Calculated results with some random noise added

[approximate HSE06] monoclinic HfO2 (space group P21/c), one La atom in place of a host Hf atom and La at a site normally held by Hf on neighbouring sites (remark: the host may rearrange around La_Hf–La_Hf(0)): binding energy (positive if they attract) (between neutral defects) = 0.53 eV